Learned estimates of DFT results (not simulated directly).

According to ML-r²SCAN, paraelectric KH₂PO₄ has a vibrational Helmholtz energy A_vib at 600 K of 42 meV/atom.